Surrogate-model predictions

- TaTe2(20-1) on Cu2GeTe3(101): surrogate r2SCAN+rVV10 work of separation 0.48 J/m²
- BaSe(100) on CsPbF3(110): surrogate r2SCAN+rVV10 work of separation 0.41 J/m²
- PdAs2(100) on cubic CdSe(100): surrogate r2SCAN+rVV10 (remark: this method failed a lab check: work of separation) work of separation 0.76 J/m²
- Nb(110) on CoSn2(110): surrogate r2SCAN+rVV10 work of separation 3.03 J/m²
- La10Si8O3(10-10) on SrSb2O6(11-20): surrogate r2SCAN+rVV10 (remark: this method failed a lab check: work of separation) work of separation 2.79 J/m²
- RbNdO2(10-14) on ScAuSn(110): surrogate r2SCAN+rVV10 work of separation 1.04 J/m²
- V2AlC(0001) on YCu5(10-10): surrogate r2SCAN+rVV10 work of separation 3.58 J/m²
- Im-3m W(100) on P42/mnm ZnF2(100): surrogate r2SCAN+rVV10 (remark: this method failed a lab check: work of separation) work of separation 2.27 J/m²
- hexagonal NbN(10-10) on InGaO3(11-20): surrogate r2SCAN+rVV10 (remark: this method failed a lab check: work of separation) work of separation 1.11 J/m²
- Pa-3 PtAs2(110) on P42/mnm GeO2(110): surrogate r2SCAN+rVV10 work of separation 0.93 J/m²
- PtF4(010) on Ba2PCl(0001): surrogate r2SCAN+rVV10 work of separation 2.04 J/m²
- Co(0001) on LiAlO2(100) (γ-LiAlO2 structure): surrogate r2SCAN+rVV10 (remark: this method failed a lab check: a work of adhesion's change between two substrates) work of separation 0.7 J/m²
- Cu3Au(110) on ZrCoBi(110): surrogate r2SCAN+rVV10 (remark: this method failed a lab check: work of separation) work of separation 2.29 J/m²
- MgGeN2(100) on ZnSiO3(110): surrogate r2SCAN+rVV10 work of separation 1.62 J/m²
- Sr2Nb5O9(001) on CuAl2(110): surrogate r2SCAN+rVV10 work of separation 1.6 J/m²
- LaRu2(100) on Ta(110): surrogate r2SCAN+rVV10 work of separation 4.26 J/m²
- Hf5Ge3(0001) on YB4(100): surrogate r2SCAN+rVV10 work of separation 3.92 J/m²
- ZrN(100) on SrPo(100): surrogate r2SCAN+rVV10 (remark: this method failed a lab check: work of separation) work of separation 0.79 J/m²
- Pm-3m TmIn3(111) on Pm-3m ThTe(111): surrogate r2SCAN+rVV10 work of separation 1.87 J/m²
- TiAlN2(110) [rock salt (100)] on InAs(100): surrogate r2SCAN+rVV10 (remark: this method failed a lab check: work of separation) work of separation 1.3 J/m²
- TaB2(10-12) on YbPd(110): surrogate r2SCAN+rVV10 work of separation 2.78 J/m²
- P63/mmc AuSn(10-11) on Cmce KO(010): surrogate r2SCAN+rVV10 (remark: this method failed a lab check: work of separation) work of separation 0.62 J/m²
- TaP(001) on fcc Co(111): surrogate r2SCAN+rVV10 work of separation 4.46 J/m²
- HfRu(100) on LaRh2(100): surrogate r2SCAN+rVV10 work of separation 4.53 J/m²
- Ba(110) on PbWO4(001) (scheelite structure): surrogate r2SCAN+rVV10 (remark: this method failed a lab check: a work of adhesion's change between two substrates) work of separation 1.26 J/m²
- PtSn(10-11) on Ni3Se2(01-12): surrogate r2SCAN+rVV10 work of separation 1.28 J/m²
- Hf3Te2(001) on Nb2AlC(0001): surrogate r2SCAN+rVV10 work of separation 2.11 J/m²
- AuZn(110) on TiB(001): surrogate r2SCAN+rVV10 work of separation 3.14 J/m²
- PtSn(10-10) on Ru(10-10): surrogate r2SCAN+rVV10 work of separation 3.36 J/m²
- P3121 GeO2(10-10) on R-3m RbLaS2(10-14): surrogate r2SCAN+rVV10 work of separation 1.16 J/m²
- Bi(0001) on HfO2(100) (polar orthorhombic hafnia structure): surrogate r2SCAN+rVV10 (remark: this method failed a lab check: a work of adhesion's change between two substrates) work of separation 0.38 J/m²
- Tc(0001) on Ag2O3(110): surrogate r2SCAN+rVV10 (remark: this method failed a lab check: work of separation) work of separation 5.34 J/m²